Values estimated by a neural network for possibly hypothetical materials.

amorphous La67N20Pd13 oxide | ML-r2SCAN with HSE06's shift (remark: a learned potential made the glass; this method failed a lab check) | estimated Tauc gap: 3.68 eV
amorphous Sn13Se81Te6 | ML-r2SCAN with HSE06's shift (remark: a learned potential made the glass; this method failed a lab check) | estimated Tauc gap: 1.21 eV
amorphous In56Sn27W17 oxide | ML-r2SCAN with HSE06's shift (remark: a learned potential made the glass; this method failed a lab check) | estimated Tauc gap: 3.13 eV
glassy Nb₀.₈₅Ti₀.₁₅O₂.₄₂₅ | ML-r2SCAN with HSE06's shift (remark: a learned potential made the glass; this method failed a lab check) | estimated Tauc gap: 4.12 eV
amorphous Al56La44 oxide | ML-r2SCAN with HSE06's shift (remark: a learned potential made the glass; this method failed a lab check) | estimated Tauc gap: 5.76 eV
glassy Si₀.₆₁Ti₀.₃₉O₂ | ML-r2SCAN with HSE06's shift (remark: a learned potential made the glass; this method failed a lab check) | estimated Tauc gap: 4.68 eV
glassy Hf₀.₄₉Sr₀.₃₇Zr₀.₁₄O₁.₆₃ | ML-r2SCAN with HSE06's shift (remark: a learned potential made the glass; this method failed a lab check) | estimated Tauc gap: 5.42 eV
glassy Ga₈Se₄₄Te₄₈ | ML-r2SCAN with HSE06's shift (remark: a learned potential made the glass; this method failed a lab check) | estimated Tauc gap: 0.70 eV